Estimates for ideal, clean interfaces

Q: What does ML-r²SCAN+rVV10 give for a VNi3 (112) [I4/mmm]/Ni (100) [Fm-3m] junction?
A: The work of separation per unit area is 5 J/m².